Estimates for ideal, clean interfaces

## Pnma PtSi(100) on P6/mmm YbSi2(11-20)
ML-r²SCAN+rVV10 results
ideal work of separation (W_sep): 2.36 J/m2

## SrF2(111) (Fm-3m)/ZnO2H2(001) (P2_12_12_1)
ML-r²SCAN+rVV10 results
ideal work of separation (W_sep): 0.62 J/m2

## CoSn2(101) (I4/mcm)/LiPb(11-20) (R-3m)
ML-r²SCAN+rVV10 results
ideal work of separation (W_sep): 1.05 J/m2

## CaWO4(112) (I4_1/a)/Ag2BaSnS4(001) (I222)
ML-r²SCAN+rVV10 results
ideal work of separation (W_sep): 0.8 J/m2

## Ca2Si(011) (Pnma)/Lu2WO6(001) (P2/c)
ML-r²SCAN+rVV10 results
ideal work of separation (W_sep): 1.79 J/m2

## PtF4(100) (Fdd2)/FeSe2(001) (Pnnm)
ML-r²SCAN+rVV10 results
ideal work of separation (W_sep): 1.6 J/m2

## Cmcm Hf3AlN(001) on Pnma CaZrO3(100)
ML-r²SCAN+rVV10 results
remark: this method failed a lab check: work of separation
ideal work of separation (W_sep): 2.05 J/m2

## Fm-3m ThN(100) on I4/mcm Ni2B(211)
ML-r²SCAN+rVV10 results
ideal work of separation (W_sep): 3.17 J/m2

## Pm-3m TiTc(110) on Fd-3m LuRh2(100)
ML-r²SCAN+rVV10 results
ideal work of separation (W_sep): 4.13 J/m2

## Pnma La2TiO5(001) on I41/a SrWO4(001)
ML-r²SCAN+rVV10 results
ideal work of separation (W_sep): 1.16 J/m2

## MgPd(110) (Pm-3m)/ScB12(110) (Fm-3m)
ML-r²SCAN+rVV10 results
ideal work of separation (W_sep): 3.11 J/m2

## Cd(0001) on Nb2C(01−12) (anti-CdI2 structure)
ML-r²SCAN+rVV10 results
remark: this method has passed no lab check, and failed one on pairs that react
separation work: 2.44 J/m2

## NbGe2(10-10) (P6_222)/Pt3Si(10-1) (C2/m)
ML-r²SCAN+rVV10 results
ideal work of separation (W_sep): 3.28 J/m2

## Bi2OS2(001) (P4/nmm)/K2PtCl4(111) (P4/mmm)
ML-r²SCAN+rVV10 results
ideal work of separation (W_sep): 0.22 J/m2

## F-43m CdTe(110) on R-3m CdCN2(11-20)
ML-r²SCAN+rVV10 results
ideal work of separation (W_sep): 0.44 J/m2

## ZrCl2(0001) (R3m)/PdF4(110) (Fdd2)
ML-r²SCAN+rVV10 results
ideal work of separation (W_sep): 0.75 J/m2

## Ti3B4(001) (Immm)/TbZn(110) (Pm-3m)
ML-r²SCAN+rVV10 results
ideal work of separation (W_sep): 2.72 J/m2

## P213 PtAl(100) on I4/mcm W5Si3(100)
ML-r²SCAN+rVV10 results
ideal work of separation (W_sep): 3.1 J/m2

## R-3c AlF3(10-11) on I4/mmm Sr4As2O(101)
ML-r²SCAN+rVV10 results
ideal work of separation (W_sep): 1.38 J/m2

## Hf3Te2(001) (I4/mmm)/HfGe2(021) (Cmcm)
ML-r²SCAN+rVV10 results
ideal work of separation (W_sep): 0.47 J/m2

## Xe(111) (Fm-3m)/Li3P(0001) (P6_3/mmc)
ML-r²SCAN+rVV10 results
ideal work of separation (W_sep): 0.18 J/m2

## Fm-3m VN(100) on Cmcm Hf3AlN(021)
ML-r²SCAN+rVV10 results
ideal work of separation (W_sep): 3.44 J/m2

## MgF2(110) (P4_2/mnm)/MgH2(110) (P4_2/mnm)
ML-r²SCAN+rVV10 results
ideal work of separation (W_sep): 1.59 J/m2

## NbN(10-12) (P-6m2)/InAs(110) (F-43m)
ML-r²SCAN+rVV10 results
remark: this method failed a lab check: work of separation
ideal work of separation (W_sep): 2.52 J/m2